Estimates, from a fitted model

For each compound: ML-estimated volume modulus [gigapascals]; ML-estimated average volume per atom [Å³ per atom]; ML-estimated formation enthalpy [eV/atom]; ML-estimated Debye temperature [K]; ML-estimated melting temperature T_m [K]
CoRuReSi 285 12.5 -0.32 361 1867
praseodymium titanate 169 12.4 -3.62 500 1980
MgTeO4 154 11.0 -1.88 574 1621
Al0.995Co0.005HS2 28.8 18.6 -0.90 337 898
CuZnO2 125 10.8 -1.27 386 1568
W2Sc 196 18.1 -0.03 318 2689
K2CeAs2O8 46.3 16.2 -2.28 323 1207
boron selenide 18.3 22 -0.23 204 762